Machine-learned estimates follow: all values approximate what the named method would give, and none is a calculation or measurement. Some random noise has been added.

Entry for the vacancy-centred Zn4V cluster in Ge after capturing interstitial Pt (remark: all defects neutral): ML-HSE06 binding energy of the added interstitial = 2.3 eV.
Note that the ML-HSE06 pairing energy (isolated neutral defects minus neutral pair, positive if bound) for the Sn-on-Si substitution in the first coordination shell of one Au atom in an interstitial position in silicon is about 0.2 eV.
The ML-HSE06 result for the neutral binding energy (referenced to the two isolated neutral defects, positive if pairing is favoured) of the Bi_Ge substitutional defect next to the S_i defect in SiGe, ordered as zinc blende (the real alloy is random) is about 0.54 eV.
The ML-HSE06 result for the trap binding energy (last interstitial only, all species neutral, positive if trapped) of an extra Hf atom between lattice sites trapped by the vacancy-dopant cluster C4V in Ge is 6.5 eV.
The binding energy for germanium with interstitial Zr sitting right next to a substitutional Al atom (remark: all defects neutral), according to ML-HSE06, is 1.5 eV.
In this work, the sequential binding energy (energy with which the preformed neutral cluster holds one further neutral interstitial) for the defect in Ge made by adding the Cr interstitial to the dopant-decorated vacancy Sb3V at the ML-HSE06 level is 2.04 eV.
Going by ML-HSE06, the interstitial trapping energy for Ge containing the Zr interstitial attached to the dopant-decorated vacancy Te2V (remark: all defects neutral) should be 2.2 eV.
The ML-HSE06 data give the association energy (energy released on pairing, with all species neutral) for vanadium substituting for Ge and substitutional Na on the Si site on neighbouring sites in SiGe, ordered as zinc blende (the real alloy is random) as 2.58 eV.
Within ML-HSE06, the trap binding energy (last interstitial only, all species neutral, positive if trapped) for the defect in silicon made by adding an extra H atom between lattice sites to the vacancy-dopant cluster Ga2V comes to about 2.9 eV.
Density functional theory with ML-HSE06 puts the interstitial-to-cluster binding energy for silicon containing interstitial vanadium attached to a vacant site bordered by one Se in substitutional positions (remark: all defects neutral) at 3.1 eV.
With the ML-HSE06 functional, the pair dissociation energy (energy needed to split the neutral pair into isolated neutral defects) for the nearest-neighbour configuration of Ni on the Si sublattice and an interstitial Au atom in silicon works out to 1.76 eV.
Property: pairing energy (isolated neutral defects minus neutral pair, positive if bound); system: interstitial Ni in the first coordination shell of substitutional Li in Si; ML-HSE06 value: 2.6 eV.
This section concerns SiGe, ordered as zinc blende (the real alloy is random) containing an extra Nb atom between lattice sites and Li at a site normally held by Si as nearest neighbours, whose binding energy (neutral pair relative to its separate neutral parts, positive if bound) in ML-HSE06 is 2.2 eV.
The short answer is that the ML-HSE06 association energy (energy released on pairing, with all species neutral) for a pair of adjacent defects in Si (Fd-3m) comprising Cu occupying one Si site and Ba substituting for Si is about 2.1 eV.
Q: What is the ML-HSE06 total binding energy (neutral cluster relative to all its separate neutral parts, positive if bound) for a complex of one vacancy and two Mg and two Ge on adjoining lattice sites in silicon? A: about 5.3 eV.
Method: ML-HSE06; property: defect-defect binding energy; structure: the nearest-neighbour pair of an extra Ti atom between lattice sites and the Na interstitial in silicon (remark: all defects neutral); value: about 0.79 eV.
